Within ML-r2SCAN+rVV10 with HSE06 band edges, Ce (001) deposited on ZrO2 (100) (polar orthorhombic hafnia type) is found to have an electron barrier of 1.0 eV. W (110) deposited on sinoite-structured Si2N2O (110) was studied in ML-r2SCAN+rVV10 with HSE06 band edges, where its electron barrier equals 3.8 eV. Within ML-r2SCAN+rVV10 with HSE06 band edges, RuAl(110) on YF3(111) (β-YF3 structure) is found to have an electron barrier of 4.0 eV. Cd (0001) deposited on Sr-terminated orthorhombic perovskite-structured SrZrO3 (101) was studied in ML-r2SCAN+rVV10 with HSE06 band edges, where its electron barrier equals 2.1 eV. Within ML-r2SCAN+rVV10 with HSE06 band edges, Fe(110) on MgCO3(10−14) (calcite structure) is found to have an electron barrier of 2.5 eV. Al3Sc (111) deposited on rutile-structured MgF2 (100) was studied in ML-r2SCAN+rVV10 with HSE06 band edges, where its electron barrier equals 2.3 eV. Within ML-r2SCAN+rVV10 with HSE06 band edges, Bi (0001) deposited on bismite-structured Bi2O3 (010) is found to have an electron barrier of 1.4 eV. W (110) deposited on rutile-structured SnO2 (110) was studied in ML-r2SCAN+rVV10 with HSE06 band edges, where its electron barrier equals -0.4 eV.